Ca3In11 (space group Immm) / ML-r²SCAN / bulk elastic modulus: 42.7 GPa
CdRh₂O₄ (space group Fd3̄m, cubic) / ML-r²SCAN / estimated band-gap energy: 1.25 eV
Nd₆FeCu₃Sb₃P₂ (space group P1, triclinic) / ML-r²SCAN (remark: 4f levels left out) / estimated band-gap energy: 0.00 eV
MgV3N4 (space group Pm-3m), neutral N vacancy, N-rich / ML-r²SCAN / formation enthalpy: 1.45 eV
Ti₂Ga contact to c-BN (001) / ML-r2SCAN with HSE06 band edges (remark: this method failed a lab check) / electron Schottky barrier: 2.94 eV
LaSbO₄ (lanthanum orthoantimonate) (space group P2₁/c, monoclinic), (012) surface plane / ML-r²SCAN / energy of oxygen adsorption with the regularized-restored SCAN (r²SCAN) functional: 2.53 eV
Pt₂NbSn₂(201) slab (space group P4/mbm, tetragonal) / ML-r²SCAN / work function: 4.50 eV
melt-quenched amorphous As₅₁Ge₄S₁₀Te₃₅ / ML-r2SCAN+rVV10 (remark: a learned potential made the glass) / material density: 4.94 g/cc
RuSb₂ (010)/cubic C (111) / ML-r2SCAN+rVV10 with HSE06 band edges / valence-band edge of the film above that of the substrate: 0.72 eV
Fm-3m Li2O(111) on Fd-3m Ge(111) / ML-r2SCAN+rVV10 with HSE06 band edges / valence-band edge of the film above that of the substrate: -2.04 eV
La₅IrW₄O₁₈(010) slab (space group Pmmm, orthorhombic) / ML-r²SCAN / γ_surf: 1.01 J/m²
melt-quenched amorphous Si₀.₇₃H₀.₁₅C₀.₁₂ (1.978 g/cm3) / ML-r2SCAN+rVV10 (remark: a learned potential made the glass) / tensile modulus: 85 GPa